About these data: all values are estimated by a machine-learned model of the named method and are neither calculated nor measured. Some random noise has been added.

At the estimated hybrid DFT (HSE06) level, the binding energy (positive if they attract) (between neutral defects) for a palladium dopant on a germanium site neighboring a nitrogen dopant on a germanium site in zinc-blende SiGe (F-43m, an ordered alloy) is 1.1 eV.
We consider Li on Ge's site next to interstitial Pd in diamond-cubic Ge (Fd-3m), for which the estimated hybrid DFT (HSE06) association energy (neutral pair from neutral constituents, energy cost of separating the pair) is 1.9 eV.
According to estimated hybrid DFT (HSE06), the total cluster binding energy for a monovacancy with one S and three Si substituted in its first shell in diamond-cubic Ge (Fd-3m) (remark: all defects neutral) equals 1.9 eV.
[estimated hybrid DFT (HSE06)] The association energy for neutral defects (positive = bound) for Cr_Si–Y_Ge in zinc blende Si0.5Ge0.5 (atomically ordered alloy) is 2.58 eV.
